Surrogate-model predictions

Compound & Method & Remark & Result \\
\hline
tetragonal ZnSnP2 (100) covered by cubic AuZn (100) & ML-predicted r²SCAN+rVV10 & this method failed a lab check: work of separation & work of separation (WoS) 1.4 J/m^2 \\
Tl (0001)/B-terminated HfB2 (0001) (aluminium diboride structure) & ML-predicted r²SCAN+rVV10 & this method has passed no lab check, and failed one on pairs that react & interfacial cleavage energy 1.9 J/m^2 \\
Os (0001)/Ti-terminated Ti2AlC (0001) (211 MAX structure) & ML-predicted r²SCAN+rVV10 & this method has passed no lab check, and failed one on pairs that react & interfacial cleavage energy 5.8 J/m^2 \\
cubic Na2Se (111) covered by cubic Al (110) & ML-predicted r²SCAN+rVV10 & this method failed a lab check: work of separation & work of separation (WoS) 0.4 J/m^2 \\
monoclinic TiS3 (101) covered by orthorhombic Co2Si (100) & ML-predicted r²SCAN+rVV10 & this method failed a lab check: work of separation & work of separation (WoS) 2.8 J/m^2 \\
tetragonal TiH2 (112) covered by hexagonal Be (0001) & ML-predicted r²SCAN+rVV10 & - & work of separation (WoS) 2.5 J/m^2 \\
Pb(111) on ZnO(11−20) (wurtzite structure) & ML-predicted r²SCAN+rVV10 & this method failed a lab check: a work of adhesion's change between two substrates & interfacial cleavage energy 0.7 J/m^2 \\
orthorhombic BiNbO4 (100) covered by hexagonal ZnO (11-20) & ML-predicted r²SCAN+rVV10 & - & work of separation (WoS) 1.5 J/m^2 \\